Zn7Ga3 [C2/m, No. 12] / ML-r2SCAN meta-GGA / Ranganathan–Ostoja-Starzewski anisotropy index 3.3
La4Y6Ga6Ge8Rh17 [P222_1, No. 17] / ML-r2SCAN meta-GGA / Ranganathan–Ostoja-Starzewski anisotropy index 0.148
Sr4NiGe8Au3 [C2/m, No. 12] / ML-r2SCAN meta-GGA / Ranganathan–Ostoja-Starzewski anisotropy index 0.48
YMn8Ir4 [Cm, No. 8] / ML-r2SCAN meta-GGA / Ranganathan–Ostoja-Starzewski anisotropy index 0.36
SrPdCuIn [Cmce] / ML-r2SCAN meta-GGA / Ranganathan–Ostoja-Starzewski anisotropy index 0.72
RbBi5Te8 [F-43m, No. 216] / ML-r²SCAN+rVV10 / Ranganathan–Ostoja-Starzewski anisotropy index 0.97
BaRh4SbAs2 [P4/mmm, No. 123] / ML-r2SCAN meta-GGA / Ranganathan–Ostoja-Starzewski anisotropy index 0.82
Mg15SnNb32O96 [C2] / ML-r2SCAN meta-GGA / Ranganathan–Ostoja-Starzewski anisotropy index 0.38
TbRuH3 [Cmcm, No. 63] / ML-r2SCAN meta-GGA / Ranganathan–Ostoja-Starzewski anisotropy index 0.42
Ca2MgBi [Fm-3m, No. 225] / ML-r²SCAN+rVV10 / Ranganathan–Ostoja-Starzewski anisotropy index 1.66
SbNb5W2 [I4/mmm, No. 139] / ML-r2SCAN meta-GGA / Ranganathan–Ostoja-Starzewski anisotropy index 0.29
GaPaV2O8 [Cmmm, No. 65] / ML-r2SCAN meta-GGA / Ranganathan–Ostoja-Starzewski anisotropy index 1.93
GeBO3 [Cm, No. 8] / ML-r2SCAN meta-GGA / Ranganathan–Ostoja-Starzewski anisotropy index 7.7
Fe7Ca2 [P-3m1, No. 164] / ML-r2SCAN meta-GGA / Ranganathan–Ostoja-Starzewski anisotropy index 0.93
Hf5Zr5SnGeP4 [Amm2, No. 38] / ML-r2SCAN meta-GGA / Ranganathan–Ostoja-Starzewski anisotropy index 0.263
C12H12S6O4 [P-1, No. 2] / ML-r²SCAN+rVV10 / Ranganathan–Ostoja-Starzewski anisotropy index 3.3
Ca2Ir3Mg [R-3m, No. 166] / ML-r2SCAN meta-GGA / Ranganathan–Ostoja-Starzewski anisotropy index 0.53
Zr4AuInC2 [P-6m2, No. 187] / ML-r2SCAN meta-GGA / Ranganathan–Ostoja-Starzewski anisotropy index 0.189
Sc3Pd4Cu [Fmmm, No. 69] / ML-r2SCAN meta-GGA / Ranganathan–Ostoja-Starzewski anisotropy index 1.58
Hf6PdRh2 [P-62m] / ML-r2SCAN meta-GGA / Ranganathan–Ostoja-Starzewski anisotropy index 0.42
BeZn2Cd6Hg3Se12 [P6_3, No. 173] / ML-r²SCAN+rVV10 / Ranganathan–Ostoja-Starzewski anisotropy index 0.31
Ir4SbAsP2 [P-6m2, No. 187] / ML-r2SCAN meta-GGA / Ranganathan–Ostoja-Starzewski anisotropy index 0.74
ScZrPd4Al2 [Amm2, No. 38] / ML-r2SCAN meta-GGA / Ranganathan–Ostoja-Starzewski anisotropy index 0.64
bismuth orthoborate [Cc, No. 9] / ML-r²SCAN+rVV10 / Ranganathan–Ostoja-Starzewski anisotropy index 3.7
Zr2Co2Sn [P4/mbm, No. 127] / ML-r2SCAN meta-GGA / Ranganathan–Ostoja-Starzewski anisotropy index 0.199
potassium lutetium double phosphate [P2_1/m, No. 11] / ML-r2SCAN meta-GGA / Ranganathan–Ostoja-Starzewski anisotropy index 0.68
LaPdGa6 [P-6m2, No. 187] / ML-r2SCAN meta-GGA / Ranganathan–Ostoja-Starzewski anisotropy index 0.249
Ca16Zn4CrPd [Fmmm, No. 69] / ML-r2SCAN meta-GGA / Ranganathan–Ostoja-Starzewski anisotropy index 0.63
La5TiSb2 [Pnma, No. 62] / ML-r²SCAN+rVV10 / Ranganathan–Ostoja-Starzewski anisotropy index 0.273
Y3BaCoS7 [P63] / ML-r2SCAN meta-GGA / Ranganathan–Ostoja-Starzewski anisotropy index 0.132
AgAs2(PO4)(P2O7) [C2/c] / ML-r²SCAN+U / Ranganathan–Ostoja-Starzewski anisotropy index 2.42
LiY8Co6Ag [Cmmm, No. 65] / ML-r2SCAN meta-GGA / Ranganathan–Ostoja-Starzewski anisotropy index 0.054